{"compound": "ordered BeTe0.75Se0.25", "space_group": "P-4m2", "system": "Al incorporated on the Be sublattice", "method": "ML-r²SCAN with HSE06 band edges", "remark": "further charges may be stable", "(0/-1) level relative to the valence band maximum [eV]": 2.45}